Machine-learning estimates for materials that may not exist:

ML-r²SCAN run on Rb2AcPuSe6 in #166 finished: m_h* = 1.61 mₑ